All results below come from a machine-learned surrogate that estimates what the named method would give; none is a calculation or measurement. Some random noise has been added.

For a layer of NiAl(110) on a substrate of VSi2(11-21) (C40 structure) with Si at a dose of 8.6e14 cm^-2 sandwiched between them (remark: this method has passed no lab check, and failed one on pairs that react), ML-r2SCAN+rVV10 gives the film-substrate work of separation (including relaxation, with the impurity remaining on the surface where it is more stable) as 2.2 J/m².
For the Pb(001)-on-Si-ended Mo3Si(110) (A15 structure) interface carrying 6.4 atoms of P per square nanometre (remark: this method has passed no lab check, and failed one on pairs that react), we find the ML-r2SCAN+rVV10 relaxed work of separation (cost per unit area of detaching the film, with the impurity on the more favourable face) to be 0.8 J/m².
In the case of K(110) deposited over an amount of Cl equivalent to 2.29 ML on B-ended CuAl2-type Ta2B(001) (remark: not checked against measurements), the relaxed separation work (lower of the values for leaving the impurity on the film or on the substrate) from ML-r2SCAN is 0.0 J/m².
Method: ML-r2SCAN+rVV10; property: relaxed work of separation (cost per unit area of detaching the film, with the impurity on the more favourable face); structure: the AgMg(110)/rutile-type IrO2(100) interface after the addition of S at a dose of 8.3e14 cm^-2 (remark: this method has passed no lab check, and failed one on pairs that react); value: 2.0 J/m2.
Our ML-r2SCAN+rVV10 estimate of the work of separation after relaxation for a layer of Cd(0001) on a substrate of Mo-ended cubic perovskite-type SrMoO3(001) with F at 0.50 monolayer coverage sandwiched between them (remark: this method has passed no lab check, and failed one on pairs that react) is about 0.69 J/m2.
Based on ML-r2SCAN, the separation energy per unit area (after relaxation, impurity kept on the side that minimizes the energy) for Cd(0001) deposited over O impurities at 1.2e15 cm⁻² on B-ended aluminium diboride-type ZrB2(0001) (remark: not checked against measurements) is estimated at 0.4 J/m2.
At the ML-r2SCAN level, the relaxed work of separation (cost per unit area of detaching the film, with the impurity on the more favourable face) for Bi(0001) deposited over 3.9 atoms/nm² of C on VC(001) (rock salt structure) (remark: not checked against measurements) is 0.2 J/m2.
System: the Ag(111)/C40-type VSi2(11-21) interface after the addition of 1.9 atoms of B per square nanometre (remark: this method has passed no lab check, and failed one on pairs that react); functional: ML-r2SCAN+rVV10; relaxed work of separation (impurity left on the energetically preferred surface): 2.2 J/m².
For reference, the ML-r2SCAN relaxed work of separation (cost per unit area of detaching the film, with the impurity on the more favourable face) for K(110) on B-ended CuAl2-type Ta2B(001) with Ti at 2.00 monolayer coverage where the two meet (remark: not checked against measurements) is 0.59 J/m2.
For the Sn(100)/Pd2Si(11-21) (Fe2P structure) interface after the addition of 2.8 atoms of Mg per square nanometre (remark: this method has passed no lab check, and failed one on pairs that react), the relaxed film-substrate work of separation at the ML-r2SCAN+rVV10 level of theory is 1.7 J/m2.
Estimated work of adhesion (energy per area to part the interface into relaxed surfaces, leaving the impurity where the energy is lower) for the interface between Ta(110) and corundum-type Al2O3(11-20) containing 5.6e14 F atoms per square centimetre (remark: not checked against measurements) (ML-r2SCAN): 1.8 J/m².
The ML-r2SCAN+rVV10 relaxed separation work (lower of the values for leaving the impurity on the film or on the substrate) for Cu3Au(111) bonded to CrB-type VB(101) with C at an areal density of 3.0 nm^-2 in between (remark: this method has passed no lab check, and failed one on pairs that react) is 3.02 J/m2.
Our ML-r2SCAN+rVV10 estimate of the work of separation (relaxed, with the impurity staying on whichever surface gives the lower energy) for a layer of Au(111) on a substrate of RuO2(100) (rutile structure) with an amount of Si equivalent to 0.62 ML sandwiched between them (remark: this method has passed no lab check, and failed one on pairs that react) is 1.15 J/m².
Checked the ML-r2SCAN+rVV10 interfacial work of separation (both surfaces relaxed, impurity retained by the one that binds it more strongly) for the Cu(001)/rhombohedral oxyfluoride-type YOF(0001) stack with an amount of B equivalent to 0.67 ML between the layers (remark: this method failed a lab check: a work of adhesion's change between two substrates) and got 0.45 J/m².
Entry for an interface holding C at 0.89 monolayer coverage between Al(111) and TaN(11-20) (ε-TaN structure) (remark: not checked against measurements): ML-r2SCAN relaxed work of adhesion = 1.13 J/m2.
Going by ML-r2SCAN, the relaxed work of adhesion for the Ir(111)/ZnO(10-10) (wurtzite structure) boundary decorated with Cl at a dose of 8.0e14 cm^-2 (remark: not checked against measurements) should be about 0.1 J/m².
